ML-r2SCAN meta-GGA predicts that Bi2CoNd2Sb2Y8 (Fmmm) has a formation energy of -0.73 eV per atom.

ML-HSE06 + spin-orbit coupling predicts that the junction between In0.1875Al0.625Ga0.1875P and In0.0625Al0.9375P on GaAs(001) (remark: this method failed a lab check) has an electron barrier from the first layer into the second of -0.19 eV.

ML-r²SCAN with HSE06 band edges predicts that antisite S on the Cd sublattice in Cd2OS (R3m) (remark: further charges may be stable) has a transition level above valence band (+1/0) of 0.81 eV.

an ML model of a dielectric-dependent hybrid + spin-orbit coupling predicts that the junction between Ba0.5Pb0.5Zr0.5Sn0.5O3 and Ba0.5Sr0.5TiO3 on LSAT(001) (remark: this method failed a lab check) has an electron barrier from the first layer into the second of -1.03 eV.

ML-r²SCAN and r²SCAN+rVV10 gives K6V3Cu3Te6Se2S4 (P-1) a static dielectric constant of 9.2.

ML-r2SCAN meta-GGA predicts that the (100) surface of Zn12Al3Si (zinc aluminum silicide) (P4/mmm) has a surface energy of 0.80 J/m².

ML-HSE06 hybrid DFT gives Ga on Ge's site in BaAl2Ge2O8 (C2/c) (remark: further charges may be stable) a transition level above valence band (0/-1) of 1.49 eV.

ML-r2SCAN meta-GGA gives LaCeIn2P4 (lanthanum cerium indium phosphide) (Pmn21) a shear modulus of 29.1 GPa.

ML-r²SCAN+rVV10 gives Ba(OH)2·H2O (Pmc21) a formation energy of -1.67 eV per atom.

ML-r²SCAN+rVV10 gives the 1L PdSe2/In (001) interface a unrelaxed work of separation of 0.68 J/m².

ML-r²SCAN+rVV10 gives the (210) surface of BaMnTe2 (barium manganese telluride) (Pnma) an ionization energy of 4.71 eV.

ML-r²SCAN+U gives Br2Cl6CrLi5 (Cmmm) an electron effective mass of 6.6 electron masses.